A machine-learned model estimated all of the following values to approximate the stated functional; they are not calculations or measurements. Some random noise has been added.

The binding energy (neutral pair relative to its separate neutral parts, positive if bound) that ML-HSE06 assigns to a single Ni interstitial and Sb substituting for Si in adjacent positions in the SiGe (F-43m) lattice is 0.81 eV.
We report the ML-HSE06 pair stabilization energy (energy saved by combining two neutral defects into a neutral complex) for Ni on the Si sublattice immediately neighbouring a single Fe interstitial in silicon as about 1.7 eV.
Turning to the C-on-Si substitution as a nearest neighbour of Li at a site normally held by Si in SiGe, the ML-HSE06 neutral binding energy (referenced to the two isolated neutral defects, positive if pairing is favoured) amounts to 0.26 eV.
The value we adopt for the ML-HSE06 neutral-state binding energy of an extra Zr atom between lattice sites immediately neighbouring the W_Si substitutional defect in SiGe, ordered as zinc blende (the real alloy is random) is 2.3 eV.
Going by ML-HSE06, the trapping energy (energy released when the neutral cluster binds one more neutral interstitial) for Al at an interstitial site held at a cluster of one Sn substituted next to a vacancy in Ge (Fd-3m) should be about 5.0 eV.
This section concerns a vacancy with three N and one Mg on neighbouring lattice sites in Si, whose cluster binding energy (isolated neutral vacancy and dopants minus the neutral cluster) in ML-HSE06 is 8.5 eV.
Question: For germanium with one Hf atom in place of a host Ge atom sitting right next to substitutional Ga, what is the pair binding energy (neutral charge states, negative if unbound) in ML-HSE06? Answer: about -0.4 eV.
At the ML-HSE06 level, the defect-pair binding energy (all species neutral, positive for attraction) for one Zr atom in place of a host Si atom next to an extra Hf atom between lattice sites in SiGe is about 2.1 eV.
